Properties predicted by machine learning (not first-principles results).

Within ML-DFT-HSE06, Zr2Sb (space group Pnnm) is found to have a predicted energy gap of 0.0 eV. ScCuEuSe3 (space group Cmcm, no. 63) was studied in ML-DFT-HSE06, where its predicted energy gap equals 1.2 eV. C17H12N2 (space group C2, no. 5) was studied in ML-DFT-HSE06, where its predicted energy gap equals 3.3 eV. Li2GeTe3 (space group Fdd2, no. 43) was studied in ML-DFT-HSE06, where its predicted energy gap equals 1.5 eV. Within ML-HSE06+D3, TiSc2SrS6 (space group P21/c, no. 14) is found to have a predicted energy gap of 1.9 eV. MgZr16ZnN8 (space group P1) was studied in ML-DFT-HSE06, where its predicted energy gap equals 0.0 eV. ordered CaZr0.125Ti0.875TeO6 (space group P312, no. 149) was studied in ML-DFT-HSE06, where its predicted energy gap equals 4.3 eV. ordered RbNa0.5Li0.5Se (space group P-1, no. 2) was studied in ML-DFT-HSE06, where its predicted energy gap equals 3.0 eV. Be4CN (space group R-3m, no. 166) was studied in ML-DFT-HSE06, where its predicted energy gap equals 0.0 eV. Within ML-HSE06+D3, CsTeBr3 (space group Cmc21, no. 36) is found to have a predicted energy gap of 1.8 eV. Within ML-DFT-HSE06, Zr2ScN3 (space group P-3m1, no. 164) is found to have a predicted energy gap of 0.0 eV. Within ML-DFT-HSE06, Mg2GeON2 (space group P63mc) is found to have a predicted energy gap of 3.4 eV. Bi2Sr4O (space group I4mm, no. 107) was studied in ML-DFT-HSE06, where its predicted energy gap equals 1.4 eV. Np2IrCs2Se6 (space group C2/m, no. 12) was studied in ML-DFT-HSE06, where its predicted energy gap equals 0.5 eV. Mn2CoBiO6 (space group P-3m1, no. 164) was studied in ML-DFT-HSE06, where its predicted energy gap equals 0.3 eV. Within ML-PBE0, K2MgZrP2O12Se (space group Cc, no. 9) is found to have a predicted energy gap of 6.3 eV. CaLi6I8 (space group Fm-3m, no. 225) was studied in ML-DFT-HSE06, where its predicted energy gap equals 5.0 eV. ordered K0.5Na0.5Si (space group I41/acd, no. 142) was studied in ML-DFT-HSE06, where its predicted energy gap equals 1.6 eV. Within ML-DFT-HSE06, Gd3Si2S8Br (space group C2/c, no. 15) is found to have a predicted energy gap of 3.6 eV. SbF3 (space group Pm-3m, no. 221) was studied in ML-DFT-HSE06, where its predicted energy gap equals 3.7 eV. CdCa5O6 (space group C2/m, no. 12) was studied in ML-G0W0 with spin-orbit coupling, where its predicted energy gap equals 5.4 eV. Within ML-DFT-HSE06, NpSeS (space group Pnma, no. 62) is found to have a predicted energy gap of 0.8 eV. Within ML-DFT-HSE06, ordered Zr0.5Ti0.5MoO5 (space group P-1, no. 2) is found to have a predicted energy gap of 3.8 eV. Co6Fe4Ca30N27 (space group P-1, no. 2) was studied in ML-DFT-HSE06, where its predicted energy gap equals 1.0 eV. Within ML-DFT-HSE06, BiInTeO6 (space group P312) is found to have a predicted energy gap of 3.3 eV. Al4GaAg (space group P21/m, no. 11) was studied in ML-DFT-HSE06, where its predicted energy gap equals 0.0 eV. Within ML-DFT-HSE06, Mg3Sb4O12F2 (space group R-3m, no. 166) is found to have a predicted energy gap of 3.5 eV. MgNiTi(AsO4)3 (space group R3c) was studied in ML-DFT-HSE06, where its predicted energy gap equals 0.9 eV. Within ML-DFT-HSE06, RuTl2LiCl6 (space group P-3m1, no. 164) is found to have a predicted energy gap of 1.9 eV. ZnBaF4 (space group Cc, no. 9) was studied in ML-GW (G0W0@r²SCAN), where its predicted energy gap equals 8.9 eV. Ba8Ta14WReO48 (space group C2) was studied in ML-DFT-HSE06, where its predicted energy gap equals 2.7 eV. Within ML-DFT-HSE06, O6B4 (space group P42/mnm, no. 136) is found to have a predicted energy gap of 7.6 eV.